Neither calculated nor measured, every value below is a machine-learned model's estimate of what the named method would find. Some random noise has been added.

The bulk-to-interface segregation energy for a single Na interstitial placed at the Er$_2$Pt-on-SiGe(110) interface (remark: an idealized interface), according to surrogate r2SCAN, is -1.27 eV.
If you need the binding energy (positive if they attract) (between neutral defects) for a H–Br defect pair (H<sub>i</sub>–Br<sub>Ge</sub>) in zinc-blende SiGe (No. 216, modeled as an ordered alloy), surrogate HSE06 gives 2.12 eV.
Within surrogate HSE06, the Eb (neutral pair from neutral constituents, energy released on pairing) for a pair made of substitutional Li on the Si site and Fe in an interstitial position (Li_Si–Feᵢ) in sinoite (disilicon dinitride oxide) comes to about 7.11 eV.
The surrogate r2SCAN data give the segregation energy (minimum dopant energy over interface sites minus its energy within the semiconductor) for interstitial S at the Si(110) face beneath a layer of EuSi$_2$ (remark: an idealized interface) as about -4.3 eV.
The pair binding energy (neutral defects, positive if bound) that surrogate HSE06 assigns to the Taᵢ-Cuᵢ complex in m-HfO₂ is about -0.3 eV.
